Learned estimates of DFT results for possibly hypothetical materials (not simulated directly).

We ran ML-r2SCAN+rVV10 on a film of Pm-3m Ti3AlC(111) on P63/mmc Tb(0001), coincidence cell 2 (remark: this method failed a lab check) and found that its work of separation is 3.56 J/m².

When Sr5RhAg2 (C2/c) is calculated with ML-DFT-r2SCAN, the plasma frequency is 2.06 eV.